A machine-learned model estimated all of the following values to approximate the stated functional; they are not calculations or measurements. Some random noise has been added.

If you need the complex binding energy (isolated defects minus complex) for neutral defects for interstitial Ta neighboring an In-on-Ce substitution (Ta<sub>i</sub>–In<sub>Ce</sub>) in ceria (CeO<sub>2</sub>), ML-predicted HSE gives about 2.0 eV.
As for interstitial Au complexed with a La-for-Mg substitution in B1 MgO, the pair binding energy (neutral pair from neutral constituents, isolated defects minus complex) with ML-predicted HSE comes out at 4.4 eV.
In the case of Br on O's site next to Ta on Ti's site in anatase TiO2 (I41/amd), the binding energy (positive if they attract) (between neutral defects) from ML-predicted HSE is 0.4 eV.
As for a nearest-neighbor W_i–Pd_i pair in anatase TiO2 (#141), the binding energy of the complex (positive = bound) for neutral pair from neutral constituents with ML-predicted HSE comes out at about 1.0 eV.
The pair binding energy for neutral defects (energy released on pairing) for the complex formed by a S substitutional on O and an As substitutional on Cu in cuprite (red copper oxide), according to ML-predicted HSE, is about 0.36 eV.
Going by ML-predicted HSE, the binding energy (positive if they attract) (between neutral defects) for a sulfur substitutional on oxygen neighboring a sulfur substitutional on oxygen in rutile (titanium(IV) oxide) should be 1.0 eV.
Evaluating the binding energy of the complex (positive = bound) for neutral defects for Ba on Ca's site next to interstitial H in CaF2 (Fm-3m) with ML-predicted HSE gives 1.6 eV.
The entry for $\mathrm{La_{Al}}$–$\mathrm{Ag_{i}}$ in 2H-AlN records the ML-predicted HSE E$_b$ (neutral defects, positive if bound) as 0.5 eV.
Method: ML-predicted HSE; property: pair binding energy for neutral defects (energy cost of separating the pair); structure: the O-Ta pair (O_{i}–Ta_{i}) in beta-trisilicon tetranitride; value: 6.1 eV.
In this work, the pairwise binding energy for the 1NN complex of an adsorbed sulfur atom with bismuth substituting for Mo in 1L MoTe₂ (remark: all defects neutral) at the ML-predicted HSE level is 1.0 eV.
Applied to an extra tungsten atom on the monolayer as a nearest neighbour of palladium at a site normally held by Te in 1L MoTe₂ (remark: all defects neutral), ML-predicted HSE gives the defect-pair binding energy as about 0.60 eV.
ML-predicted HSE predicts the association energy for neutral defects (positive if bound) for Sn on Ti's site next to interstitial W in anatase TiO2 (I41/amd) to be 0.38 eV.
The short answer is that the ML-predicted HSE pairing energy (neutral pair from neutral constituents, positive means attraction) for P on Cd's site next to W on Cd's site in zinc-blende CdTe (F-43m) is 0.7 eV.
The short answer is that the ML-predicted HSE Eb (positive = bound) for neutral defects for a nearest-neighbor Si_O–La_Ti pair in rutile titania (P42/mnm, #136) is 1.89 eV.
In this work, the E_bind for neutral defects (positive if bound) for Ti on Be's site next to interstitial Pt in wurtzite BeO (P63mc) at the ML-predicted HSE level is 2.5 eV.
Property: binding energy (positive if they attract) (between neutral defects); system: the (V_B + Na_i) complex in h-boron nitride (P63/mmc); ML-predicted HSE value: 5.9 eV.
[ML-predicted HSE] The defect binding energy (pair and separate parts all uncharged, positive means bound) for silicon substituting for S immediately neighbouring an added sulfur atom on top of the layer in 1L WS₂ is 2.6 eV.
For the E_bind (> 0 is attractive) for neutral pair from neutral constituents of a complex of Mn incorporated on the Ca sublattice and vanadium incorporated on the Ca sublattice in fluorite calcium difluoride, ML-predicted HSE yields about 1.3 eV.
